All values below are estimates from a machine-learned model of what the named method would give, not calculations or measurements. Some random noise has been added.

In this work, the relaxed interfacial work of separation for CuAu(101) bonded to tetragonal zirconia-type hafnium oxide (101) with F at a dose of 8.9e14 cm^-2 in between (remark: this method failed a lab check: a work of adhesion's change between two substrates) at the surrogate r2SCAN+rVV10 level is 1.5 J/m^2.
The entry for a Na-on-Hf substitution next to an Ag interstitial in HfSiO₄ (I4₁/amd) records the surrogate hybrid DFT (HSE06) binding energy (positive if they attract) (between neutral defects) as about 7.33 eV.
In this work, the binding energy (positive if they attract) (between neutral defects) for the Co$_\text{Ti}$–Ru$_\text{i}$ pair in anatase (TiO$_2$) at the surrogate hybrid DFT (HSE06) level is 3.40 eV.
Using surrogate hybrid DFT (HSE06), we find that the E_bind (neutral pair from neutral constituents, positive means attraction) for the manganese–molybdenum complex (Mn_{i}–Mo_{Si}) in Si is about 2.1 eV.
Surrogate hybrid DFT (HSE06) binding energy Eb (> 0 is attractive) for neutral pair from neutral constituents for a vacancy of Zn next to interstitial Cr in zinc-blende ZnS (F-43m): 6.4 eV.
Applied to the tungsten(110)/TaN-terminated ditantalum nitride (10-11) interface with a sheet density of 4.2e14 C atoms per cm² (remark: this method has passed no lab check, and failed one on pairs that react), surrogate r2SCAN+rVV10 gives the relaxed work of separation (cost per unit area of detaching the film, with the impurity on the more favourable face) as 3.6 J/m^2.
Checked the surrogate hybrid DFT (HSE06) interstitial-to-cluster binding energy for the Na_i defect held at a monovacancy with four Te substituted in its first shell in diamond cubic Si (Fd-3m, No. 227) (remark: all defects neutral) and got about 0.3 eV.
Next is the C interstitial added to a vacancy whose nearest neighbours include one Ga in α-Ge (remark: all defects neutral), where surrogate hybrid DFT (HSE06) puts the stepwise interstitial binding energy at about 5.1 eV.
[surrogate hybrid DFT (HSE06)] The binding energy Eb for neutral pair from neutral constituents (positive = bound) for the W_{i}–Pd_{i} center in 2H-tungsten(IV) selenide (P63/mmc) is 0.21 eV.
